# Neural-network predictions for known or invented materials (not simulated directly)

A (011) slab of K2SnAu4·H2Te (Pnma, no. 62) (from the bulk band edges) was studied in ML-r2SCAN, where its valence band maximum below the vacuum level equals 4.0 eV. Ba4ZrO6 (C2/c, no. 15) was studied in ML-r2SCAN, where its formation enthalpy equals -3.1 eV per atom. Cs2KMg7Co2H23 (P2_1, no. 4) was studied in ML-r2SCAN, where its formation enthalpy equals -0.3 eV per atom. amorphous Ti48Bi37Mg15 oxide was studied in ML-r2SCAN+rVV10 (remark: a learned potential made the glass), where its Young's modulus equals 85 GPa. Within ML-RPBE, a (101) slab of Sc3In2Ga (P4/mmm, no. 123) is found to have an energy of adsorption of COOH (GGA-RPBE) of -1.8 eV. MgNb10Sn4Ge (Immm, no. 71) was studied in ML-r2SCAN, where its predicted bandgap energy equals 0.0 eV. Within ML-r2SCAN, Ni3CrMoO8(SO4) (P-1, no. 2) is found to have a K_0 of 96 GPa. Within ML-r2SCAN+rVV10, GaSb (100) with an In (001) overlayer (remark: this method failed a lab check) is found to have a work of separation (WoS) of 1.0 J/m^2. Within ML-r2SCAN, a (11-1) slab of LiIr(SO4)2 (C2/m, no. 12) is found to have a surface energy per unit area of 0.6 J/m^2. Within ML-r2SCAN, LuNi2CuZn2 (Cmmm, no. 65) is found to have a plasma frequency of 5.4 eV. Within ML-PBEsol + spin-orbit coupling, TiTaB2 (Amm2, no. 38) is found to have a ρ(300 K) of 12 micro-ohm cm. Al2CrGa28CoO48 (P1, no. 1) was studied in ML-PBEsol, where its formation enthalpy equals -1.9 eV per atom.